According to ML-r²SCAN, K4Zn2SnSi (Amm2) has a max. polar LO freq. of 319 cm^-1.